Surrogate-model predictions

amorphous W69Sn24Ta7 oxide was studied in ML-r2SCAN+rVV10 (remark: a learned potential made the glass), where its formation energy E_f equals -2.2 eV/atom.
Within ML-r2SCAN+rVV10, amorphous Sb25Ge23Se38Te14 (remark: a learned potential made the glass) is found to have a formation energy E_f of -0.1 eV/atom.